Learned estimates of DFT results (not simulated directly):

When Fr2Pd2P2S6 in C2/m is calculated with ML-r²SCAN+rVV10, the predicted least direct gap with spin-orbit coupling is 1.62 eV.

When HgZnF4 in C2/c is calculated with ML-r²SCAN, the r2SCAN gap without the coupling is 2.45 eV.

When Ba5V2O10 in Cmc21 is calculated with ML-HSE, the electronic polarisability is 33.2 Å³ per formula unit.

We ran ML-r²SCAN+rVV10 on Si4H18C8O5 in #12 and found that its predicted least direct gap is 5.69 eV.

When Ni3Fe2O6 in #167 is calculated with ML-r²SCAN+U, the distance to the next valence band of its spin is 0.003 eV.

When the Pd(111)/NiSi(011) interface, fit 4 is calculated with ML-r²SCAN+rVV10, the contact potential is 0.55 eV.

We ran ML-r²SCAN on CaPt5Sb2 in Immm and found that its daylight through a 10 nm film is 27.9 %.

We ran ML-r²SCAN+rVV10 shifted to the HSE06 gap on Ca4O2SCl2 in P2 and found that its direct absorption at 589 nm is 0.0 per μm.